{"compound": "Ba₂(SO₃)(SO₄)", "space_group": "Cm, No. 8", "method": "ML-r²SCAN", "average energy of the polar longitudinal-optic modes [meV]": 34.7}
{"compound": "C₁₃H₂₀O₇", "space_group": "P2₁, No. 4", "method": "ML-r2SCAN+rVV10", "bulk modulus B [GPa]": 11}
{"compound": "Ca₃Ga₃SbPb₂O₁₄", "space_group": "P321, No. 150", "method": "ML-r²SCAN", "maximum shear piezoelectric coefficient d [pC/N]": 20.2}
{"compound": "SnCrSb", "space_group": "P4/nmm, No. 129", "method": "ML-r2SCANh", "volume magnetization μ_0M [T]": 0.002}
{"compound": "Sm3InGa4Te7Se3", "space_group": "P1", "system": "(011) surface", "method": "ML-r2SCAN+rVV10", "mean of the two principal surface stresses (tension positive) [N/m]": 0.39}
{"compound": "NaNdMgH6", "space_group": "P3", "method": "ML-r²SCAN", "remark": "4f moments left out", "magnetic moment per atom [μB/atom]": 0.000}
{"compound": "Ca2PbTe3", "space_group": "P4/nmm", "method": "ML-r2SCAN+rVV10 shifted to the HSE06 gap", "absorption coefficient at 589 nm from direct transitions [per μm]": 21.7}
{"compound": "Pt₄CuGa₂", "space_group": "Cmmm, No. 65", "method": "ML-r²SCAN", "resistivity–mean free path product (ρλ) [×10⁻¹⁶ Ω m²]": 14.7}